Machine-learning estimates for known or invented materials (not first-principles results):

Within ML-r2SCAN, Ta2NiCu5 (space group I4/mmm) is found to have a plasma energy of 4.1 eV.
Within ML-r2SCAN+U, elpasolite Rb2KCrF6 (at T = 300 K) is found to have a κL (isotopically pure) of 1.2 W/m·K.
Nb2AlC on AlGaN2(000-1) was studied in ML-r2SCAN, where its interface energy equals -1.0 J m-2.
Within ML-r2SCAN+rVV10, a-Te–Y–La–O (26.7 at.% Te, 4.5 at.% Y, 3.5 at.% La and 65.3 at.% O) (remark: a learned potential made the glass) is found to have a ρ of 5.5 g/cm3.